Learned estimates of DFT results for materials that may not exist (not first-principles results):

With ML-r²SCAN, we obtain for the MgGa$_2$SnP$_4$(100) surface (I$\bar{4}$) a surface energy per unit area of 0.93 J m-2. With ML-r²SCAN+rVV10, we obtain for the (100) surface of InTh4N5 (I4/m) a surface energy per unit area of 1.24 J m-2.